Estimates, from a fitted model

Columns: ML-estimated formation energy [eV atom⁻¹]; ML-estimated incompressibility [GPa]; ML-estimated Debye temperature θ_D [kelvin]; ML-estimated thermal conductivity [W/m·K]
Si3Rh is -0.15, 140, 436, 17
Ge3P2 is -0.10, 48, 344, 6.5
Na3BH6 (No. 14) is -0.31, 19, 415, 2.3
HfAl1.41Zn1.59 is -0.44, 110, 385, 43
NiAl3Sc is -0.62, 110, 502, 21
SnCe2Sr3O9 is -3.21, 120, 415, 2.6
TaDyS4 is -1.60, 70, 252, 1.6
Mg0.3Mn0.7O0.92 is -2.33, 150, 601, 6.7
AgH2BrO is -0.75, 26, 178, 0.74
BaAsF7 is -2.98, 40, 275, 1.7
FePb2O5 is -1.23, 130, 292, 2.3
Co3Pd is -0.03, 180, 397, 90
LaPNd is -1.19, 63, 242, 7.4
NaK2LaCl6 is -2.43, 19, 208, 0.9
CdKBr3 is -1.48, 20, 155, 0.56
BeK is 0.23, 12, 209, 29
Fe0.95In0.05S1.33 is -0.58, 52, 300, 3.2
ZrSbN3 is -0.55, 130, 428, 10
Mn17Tm2 is -0.07, 110, 383, 6.2
CuHo4O7 is -3.39, 150, 380, 3.6
NaB3Br10 is -0.79, 9, 122, 0.74
Fe3Nb2Si is -0.38, 230, 476, 8
Be13Ta is -0.14, 140, 875, 55
Pd5N is 0.08, 180, 258, 16